# Properties predicted by machine learning for known or invented materials

| compound | symmetry | system | theory | remark | result |
|---|---|---|---|---|---|
| orthorhombic GaTa2O5N | Pmn21 | - | ML-DFT-HSE06 | - | predicted band gap Eg 3.77 eV |
| tetragonal BeCd5As4 | I41/a | - | ML-DFT-HSE06 | - | predicted band gap Eg 0.49 eV |
| orthorhombic YThO2N | Ibca | - | ML-DFT-r2SCAN | - | clamped-ion permittivity ε∞ computed with the r2SCAN functional 4.96 |
| monoclinic C2F6O6N2Zn | Cc | - | ML-r²SCAN+rVV10 | - | me* 14.8 m_0 |
| rhombohedral SrInSe2 | R-3m | - | ML-DFT-r2SCAN | - | shear modulus G 21.0 GPa |
| BaMg2SnPtO7 | P-1 | O vacancy | ML-DFT-HSE06 | further charges may be stable | trap level Et − Ev (+1/0) 1.33 eV |
| orthorhombic Ca3IrN3 | Cmcm | - | ML-DFT-r2SCAN | without LO-TO splitting | maximum zone-center phonon frequency (no LO-TO splitting) 760 1/cm |
| rhombohedral Si3PuS8 | R-3m | V_S | ML-r²SCAN+rVV10 with HSE06 band edges | further charges may be stable | trap level Et − Ev (+1/0) 0.97 eV |
| Np2H2TeS | P-3m1 | (10-13) surface | an ML model of the study of adsorption in HSE06+D4 (starting from r²SCAN's structures) | - | NH3 adsorption energy (HSE06+D4) -1.08 eV |
| orthorhombic ordered Sr0.5Ca0.5Si | Cmcm | - | ML-DFT-r2SCAN | - | predicted band gap Eg 0.00 eV |
| triclinic CeGe11O24 | P1 | - | ML-DFT-r2SCAN | - | ΔEf -1.91 eV per atom |
| C2/m Ni3Sn4(100) on Imma SiB3(110) | - | - | ML-r²SCAN+rVV10 | this method failed a lab check | ideal work of separation 2.92 J m⁻² |
| Bi0.32Y0.28Nb0.2Sc0.2O1.7 glass | - | - | ML-r²SCAN+rVV10 | a learned potential made the glass | Young's modulus 83 GPa |
| SiZr on amorphous ZrO2 | - | - | ML-DFT-r2SCAN | a learned potential made the glass | work of separation W_sep without relaxation 2.50 J m⁻² |
| junction between In0.25Ga0.75As0.5Sb0.5 and InAlAs (31.25% In) (substrate: In0.25Al0.75As(001)) | - | - | ML-HSE06+SOC | this method failed a lab check | band offset VBM(In0.25Ga0.75As0.5Sb0.5) − VBM(In0.3125Al0.6875As) 0.97 eV |
| Al0.53Ti0.23Ta0.14Zr0.1O1.805 glass | - | - | ML-r²SCAN+rVV10 | a learned potential made the glass | Young's modulus 138 GPa |
| orthorhombic HgLaSeP | I212121 | - | ML-DFT-r2SCAN | - | clamped-ion permittivity ε∞ computed with the r2SCAN functional 10.6 |
| orthorhombic Li2MgSiS4 | Pmn21 | Pt_Mg | ML-DFT-HSE06 | further charges may be stable | acceptor ionization energy (0/−1) 2.67 eV |
| cubic Sr | Im-3m | single silver impurity atom | ML-DFT-r2SCAN | - | solution energy relative to the elemental solute 0.24 eV |
| tetragonal PbZrO4 | I41/amd | (100) face | ML-DFT-r2SCAN | - | surface energy γ 0.80 J m⁻² |
| single-layer MoSi2N4 contacted by Pt3Sn (111) | - | - | ML-r²SCAN+rVV10 | - | ideal work of separation (unrelaxed) 0.47 J m⁻² |
| Al2O3 with a crystalline Ni3Ag overlayer, with 4.5 O/nm² at the interface | - | - | ML-DFT-r2SCAN | a learned potential made the glass | work of separation W_sep without relaxation 1.86 J m⁻² |
| CuZn (110)/RuB2 (210) | - | - | ML-r²SCAN+rVV10 | this method failed a lab check | ideal work of separation 2.90 J m⁻² |
| Cu4Te2SeCl | I-42m | - | ML-DFT-r2SCAN | - | predicted band gap Eg 0.00 eV |
| tetragonal BSrPtF6 | P42nm | - | ML-DFT-r2SCAN | - | me* 7.8 m_0 |
| monoclinic Na2Li2Se | Pm | - | ML-DFT-r2SCAN | - | ΔEf -0.76 eV per atom |
| rhombohedral Ge2TaO6 | R-3 | (10-14) face | ML-DFT-r2SCAN | - | valence band maximum below the vacuum level 6.75 eV |
| monoclinic Na3LaNp2Te6 | C2/m | - | ML-DFT-HSE06 | - | predicted band gap Eg 1.52 eV |
| orthorhombic Rb2CuBr3 | Pnna | - | ML-r²SCAN+rVV10 | - | hole effective mass 11.9 m_0 |
| amorphous Y50Te38La12 oxide | - | - | ML-DFT-r2SCAN | a learned potential made the glass | predicted gap with tail states 3.06 eV |
| monoclinic Er2ScInNi4O10 | P21/c | - | ML-DFT-HSE06 | - | ion-clamped dielectric constant 4.37 |
| orthorhombic Os2Si3 | Pbcn | B_Si, under the most favorable growth conditions for the defect | ML-r²SCAN with HSE06 band edges | further charges may be stable | energy of defect formation with the Fermi level at the gap centre 1.14 eV |